{"compound": "amorphous Sn₁₇.₄Zn₁₅.₄Ga₆.₇O₆₀.₄", "method": "ML-r²SCAN+rVV10", "remark": "a learned potential made the glass", "formation energy [eV/atom]": -1.74}
{"compound": "amorphous La₁₉.₅Ta₁₄.₇O₆₅.₉", "method": "ML-r²SCAN+rVV10", "remark": "a learned potential made the glass", "formation energy [eV/atom]": -3.51}
{"compound": "amorphous Zr50Si28Hf15La7 oxide", "method": "ML-r²SCAN+rVV10", "remark": "a learned potential made the glass", "formation energy [eV/atom]": -3.48}
{"compound": "amorphous Si61Al39 oxynitride with 41% N", "method": "ML-r²SCAN+rVV10", "remark": "a learned potential made the glass", "formation energy [eV/atom]": -2.20}
{"compound": "amorphous B/Si/Ti-doped Al₂O₃ (11 cation % B, 6 cation % Si and 5 cation % Ti)", "method": "ML-r²SCAN+rVV10", "remark": "a learned potential made the glass", "formation energy [eV/atom]": -3.12}
{"compound": "amorphous N35C37Si23H5 at 2.848 g/cm³", "method": "ML-r²SCAN+rVV10", "remark": "a learned potential made the glass", "formation energy [eV/atom]": -0.36}
{"compound": "amorphous P₁₇.₂Al₁₃.₈Sr₂.₇O₆₆.₃", "method": "ML-r²SCAN+rVV10", "remark": "a learned potential made the glass", "formation energy [eV/atom]": -2.83}
{"compound": "amorphous W-doped Ta₂O₅ (6 cation % W)", "method": "ML-r²SCAN+rVV10", "remark": "a learned potential made the glass", "formation energy [eV/atom]": -2.98}
{"compound": "amorphous Nb47Al45Fe8 oxide", "method": "ML-r²SCAN+rVV10", "remark": "a learned potential made the glass", "formation energy [eV/atom]": -2.94}
{"compound": "amorphous Sr92Ti8 oxide", "method": "ML-r²SCAN+rVV10", "remark": "a learned potential made the glass", "formation energy [eV/atom]": -2.98}
{"compound": "amorphous (Al₀.₄₆Bi₀.₄₅Sc₀.₀₉)₂O₃", "method": "ML-r²SCAN+rVV10", "remark": "a learned potential made the glass", "formation energy [eV/atom]": -2.40}
{"compound": "amorphous Si₀.₆₈₆C₀.₃₁₄:H (14 at.% H, 2.053 g/cm3)", "method": "ML-r²SCAN+rVV10", "remark": "a learned potential made the glass", "formation energy [eV/atom]": 0.28}